Neural-network predictions (not first-principles results)

Q: What does ML-r2SCAN meta-GGA give for Si2Hg3Rh6S16 in P63/mcm?
A: The hole mass is 2.5 m₀.

Q: What does ML-r2SCAN meta-GGA give for the (110) surface plane of Mg3Pd4Al in Im-3m?
A: The E_surf is 1.2 J m⁻².

Q: What does ML-r2SCAN meta-GGA give for KAc(NH2)4 in C2/c?
A: The estimated energy band gap is 2.8 eV.

Q: What does ML-r2SCAN+rVV10 with HSE06 band edges give for cesium tellurium chloride (110) [Fm-3m] deposited on titanium dioxide (112) [I41/amd]?
A: The valence-band edge of Cs2TeCl6 above that of TiO2 is 1.0 eV.

Task: estimate the ML-r2SCAN meta-GGA result for a-SiO2/a-HfO2 (oxide layer: 75% Ti + 25% B) (remark: a learned potential made the glass; this method failed a lab check; the HfO2 is largely crystalline).
Answer: Vth change -0.10 V

Q: What does ML-r2SCAN+rVV10 give for As9Ge14Si29Te48 glass (remark: a learned potential made the glass)?
A: The energy of formation from the elements is 0.1 eV/atom.

Task: estimate the ML-r2SCAN+rVV10 result for Sb16Se43Si30Te11 glass (remark: a learned potential made the glass).
Answer: mass density (ρ) 4.0 g/cc

Q: What does ML-r2SCAN meta-GGA give for Mg5Co6Sb in Immm?
A: The heat of formation is 0.1 eV/atom.

Task: estimate the ML-r2SCAN+rVV10 result for the (-213) surface of Fe10Co5Ni14Mo7 in P-1.
Answer: work function 4.9 eV

Q: What does ML-r2SCAN meta-GGA give for VCoSi on α-Ga2O3(0001)?
A: The interface energy E_int is 0.6 J m⁻².

Q: What does ML-r2SCAN meta-GGA give for the (1-21) surface plane of NaPO2F2 in P-1?
A: The ionisation energy is 7.8 eV.

Q: What does ML-r2SCAN+rVV10 give for C26H20Br4O18Tm2 in P-1?
A: The effective mass of electrons is 7 m₀.